Estimates for ideal, clean interfaces

trigonal Co2AlSi2(01-11)/orthorhombic Sb2Se3(100) interface / ML-predicted r²SCAN+rVV10 (remark: this method failed a lab check: work of separation) / work of interfacial separation: 1.1 J/m²
monoclinic Nb6C5(110)/cubic NdSe(100) interface / ML-predicted r²SCAN+rVV10 / work of interfacial separation: 2 J/m²
W(110) on VSi2(0001) (C40 structure) / ML-predicted r²SCAN+rVV10 (remark: this method has passed no lab check, and failed one on pairs that react) / work of separation (WoS): 5.4 J/m²
cubic CsH(100)/cubic CsPbCl3(100) interface / ML-predicted r²SCAN+rVV10 / work of interfacial separation: 0.4 J/m²